At the ML-r²SCAN level, tetragonal YMgAl2N (P4/mmm) shows an interband ε_2 at 3 eV of 14.1.

At the ML-r²SCAN level, Ca6Zn4Ge20Pd5Ru8Rh12 (Fmmm) shows an interband ε_2 at 3 eV of 13.1.

According to ML-r2SCAN+rVV10, orthorhombic K4AgTe3 (Pmmm) has an interband ε_2 at 3 eV of 1.04.

At the ML-r²SCAN level, Ag4Ge (I4/m) shows an interband ε_2 at 3 eV of 8.5.

At the ML-r²SCAN level, monoclinic BiPtSi2 (P2/m) shows an interband ε_2 at 3 eV of 16.1.

According to ML-r²SCAN, monoclinic PdSnCu (P21/c) has an interband ε_2 at 3 eV of 10.8.

According to ML-r²SCAN, Sr3Mg4Ge4 (Immm) has an interband ε_2 at 3 eV of 23.1.

At the ML-r2SCAN+rVV10 level, La2As (I4/mmm) shows an interband ε_2 at 3 eV of 9.7.

At the ML-r²SCAN level, H3W3Ga2 (Immm) shows an interband ε_2 at 3 eV of 17.4.

At the ML-r²SCAN level, cubic Sc12Al5V5In8Ru10 (Fm-3m) shows an interband ε_2 at 3 eV of 17.3.

According to ML-r2SCAN+rVV10, hexagonal Sc21Al3Sb16Te7Se (P63/mmc) has an interband ε_2 at 3 eV of 13.8.

According to ML-r²SCAN, LaAgBa2 (P21/m) has an interband ε_2 at 3 eV of 5.69.

According to ML-r²SCAN, orthorhombic YPd2Si (Pnma) has an interband ε_2 at 3 eV of 11.5.

According to ML-r²SCAN, hexagonal W2Be2C3 (P63/mmc) has an interband ε_2 at 3 eV of 15.9.

At the ML-r²SCAN level, cubic LaSc2MgZn4 (F-43m) shows an interband ε_2 at 3 eV of 12.7.

At the ML-r²SCAN level, Ti4AlN2 (Cmcm) shows an interband ε_2 at 3 eV of 13.3.

According to ML-r2SCAN+rVV10, monoclinic La2U3Te8S12 (P2/m) has an interband ε_2 at 3 eV of 6.04.

According to ML-r²SCAN, Ba5Ti4 (C2/m) has an interband ε_2 at 3 eV of 7.8.

At the ML-r2SCAN+rVV10 level, La2AsSe (R-3m) shows an interband ε_2 at 3 eV of 5.49.

At the ML-r²SCAN level, hexagonal MgCuIn (P-62m) shows an interband ε_2 at 3 eV of 10.4.

At the ML-r²SCAN level, tetragonal Ir2PdInB (P4/mmm) shows an interband ε_2 at 3 eV of 12.2.

According to ML-r²SCAN, Cr2FeCo6Rh3 (P-4) has an interband ε_2 at 3 eV of 20.6.

At the ML-r²SCAN level, orthorhombic Ca3Co8B6 (Fmmm) shows an interband ε_2 at 3 eV of 10.5.

According to ML-r²SCAN, orthorhombic La2Rh3Ga2 (Cmcm) has an interband ε_2 at 3 eV of 15.3.